Surrogate-model predictions

V5Si3(100) grown on Tl(0001); ML-estimated r²SCAN+rVV10; work per unit area to separate the interface into two free surfaces 2.2 J/m^2
Pd3B(001) grown on CoPt(100); ML-estimated r²SCAN+rVV10; work per unit area to separate the interface into two free surfaces 3.43 J/m^2
GaP(100) grown on BaSrTi2O6(110) [perovskite (100)]; ML-estimated r²SCAN+rVV10; work per unit area to separate the interface into two free surfaces 1.38 J/m^2
Nb5Se4(100) grown on Ge(111); ML-estimated r²SCAN+rVV10 (remark: this method failed a lab check: work of separation); work per unit area to separate the interface into two free surfaces 0.87 J/m^2
Sr3Sn2O7(100) grown on SnF4(001); ML-estimated r²SCAN+rVV10; work per unit area to separate the interface into two free surfaces 0.44 J/m^2
LaB6(111)–Ir(001) interface; ML-estimated r²SCAN+rVV10 (remark: this method has passed no lab check, and failed one on pairs that react); reversible work per unit area to separate the interface into two free surfaces 3.62 J/m^2
CuPN2(101) grown on cubic CuI(110); ML-estimated r²SCAN+rVV10; work per unit area to separate the interface into two free surfaces 0.87 J/m^2
Ti2N(111)–Pt(001) interface; ML-estimated r²SCAN+rVV10 (remark: this method has passed no lab check, and failed one on pairs that react); reversible work per unit area to separate the interface into two free surfaces 4.55 J/m^2
Ge(110) grown on SrHfO3(001); ML-estimated r²SCAN+rVV10; work per unit area to separate the interface into two free surfaces 1.41 J/m^2
Nb2Se(100) grown on TiAl(001); ML-estimated r²SCAN+rVV10; work per unit area to separate the interface into two free surfaces 3.28 J/m^2
β-Co(111) grown on Cu3Sn(100); ML-estimated r²SCAN+rVV10; work per unit area to separate the interface into two free surfaces 3.08 J/m^2
MnBi(10-10) grown on trigonal SiO2(01-11); ML-estimated r²SCAN+rVV10 (remark: this method failed a lab check: work of separation); work per unit area to separate the interface into two free surfaces 0.56 J/m^2
C2/m Ta2Te3(20-1) on I4/mmm Sr4As2O(001); ML-estimated r²SCAN+rVV10 (remark: this method failed a lab check: work of separation); work per unit area to separate the interface into two free surfaces 0.63 J/m^2
Rh(111) grown on rhombohedral InSe(0001); ML-estimated r²SCAN+rVV10 (remark: this method failed a lab check: work of separation); work per unit area to separate the interface into two free surfaces 1.19 J/m^2
WSi2(101) grown on LiGa(110); ML-estimated r²SCAN+rVV10; work per unit area to separate the interface into two free surfaces 1.97 J/m^2
Ir3Si(001) grown on HfS2(0001); ML-estimated r²SCAN+rVV10 (remark: this method failed a lab check: work of separation); work per unit area to separate the interface into two free surfaces 1.24 J/m^2
YF3(001)–Au(001) interface; ML-estimated r²SCAN+rVV10 (remark: this method failed a lab check: a work of adhesion's change between two substrates); reversible work per unit area to separate the interface into two free surfaces 0.56 J/m^2
PbS(111) grown on LaOF(101); ML-estimated r²SCAN+rVV10; work per unit area to separate the interface into two free surfaces 0.43 J/m^2
MoP(0001) grown on InAs(100); ML-estimated r²SCAN+rVV10 (remark: this method failed a lab check: work of separation); work per unit area to separate the interface into two free surfaces 3.5 J/m^2
P63/mcm Zr5Ge3(10-10) on Fm-3m YSe(100); ML-estimated r²SCAN+rVV10; work per unit area to separate the interface into two free surfaces 1.96 J/m^2
Ni(111) on ZrSi2(001) (C49 structure); ML-estimated r²SCAN+rVV10 (remark: this method has passed no lab check, and failed one on pairs that react); reversible work per unit area to separate the interface into two free surfaces 3.97 J/m^2
Immm CsO(010) on F-43m GaSb(111)A; ML-estimated r²SCAN+rVV10; work per unit area to separate the interface into two free surfaces 0.73 J/m^2
I4/m Nb5Se4(110) on P6/mmm LaZn5(11-21); ML-estimated r²SCAN+rVV10; work per unit area to separate the interface into two free surfaces 1.52 J/m^2
Fm-3m YSe(100) on P63/mmc MnAs(10-10); ML-estimated r²SCAN+rVV10; work per unit area to separate the interface into two free surfaces 1.2 J/m^2
NbN(110)–Sb(0001) interface; ML-estimated r²SCAN+rVV10 (remark: this method has passed no lab check, and failed one on pairs that react); reversible work per unit area to separate the interface into two free surfaces 1.35 J/m^2
TiAl-terminated Ti3AlN(111)–Re(0001) interface; ML-estimated r²SCAN+rVV10 (remark: this method has passed no lab check, and failed one on pairs that react); reversible work per unit area to separate the interface into two free surfaces 5.21 J/m^2
Pd2Si(11-21) grown on CuAlTe2(110); ML-estimated r²SCAN+rVV10 (remark: this method failed a lab check: work of separation); work per unit area to separate the interface into two free surfaces 1.12 J/m^2
CuInS2(110) grown on Bi2S3(100); ML-estimated r²SCAN+rVV10; work per unit area to separate the interface into two free surfaces 0.45 J/m^2
Pbam Y4C5(010) on Fm-3m YH2(111); ML-estimated r²SCAN+rVV10; work per unit area to separate the interface into two free surfaces 2.38 J/m^2
PtAl(111) grown on LiNbO2(0001); ML-estimated r²SCAN+rVV10 (remark: this method failed a lab check: work of separation); work per unit area to separate the interface into two free surfaces 1.49 J/m^2
TiGa3(001) grown on Ni3Se2(10-11); ML-estimated r²SCAN+rVV10; work per unit area to separate the interface into two free surfaces 1.97 J/m^2
TlAgTe(001) grown on cubic GaN(110); ML-estimated r²SCAN+rVV10; work per unit area to separate the interface into two free surfaces 0.92 J/m^2